Surrogate-model predictions

[estimated r2SCAN+rVV10] ScB₂(0001) (P6/mmm)/ScAl₃(110) (Pm3̄m) stack: ideal work of separation (W_sep) = 4.16 J/m²
[estimated r2SCAN+rVV10] Ca(001) on GaN(11−20) (wurtzite structure) (remark: this method failed its lab check): separation work = 1.98 J/m²
[estimated r2SCAN+rVV10] Pm-3n W(110) on Ama2 Sr2SnS4(100) (remark: this method failed a lab check: work of separation): ideal work of separation (W_sep) = 2.36 J/m²
[estimated r2SCAN+rVV10] RuSi(100) (P2₁3)/OsSi(110) (P2₁3) stack: ideal work of separation (W_sep) = 3.86 J/m²
[estimated r2SCAN+rVV10] Ti₅Te₄(110) (I4/m)/GaO₂H(100) (Pnma) stack (remark: this method failed a lab check: work of separation): ideal work of separation (W_sep) = 0.37 J/m²
[estimated r2SCAN+rVV10] FeNi₃(111) (Pm3̄m)/Pt₂B(0001) (P6₃/mmc) stack: ideal work of separation (W_sep) = 4.07 J/m²
[estimated r2SCAN+rVV10] Pm-3m LaPd3(110) on P21/c Co2Al9(001): ideal work of separation (W_sep) = 3.64 J/m²
[estimated r2SCAN+rVV10] Cu₂ZnGeS₄(110) (I4̄2m)/Cu₂O(110) (Pn3̄m) stack: ideal work of separation (W_sep) = 1.3 J/m²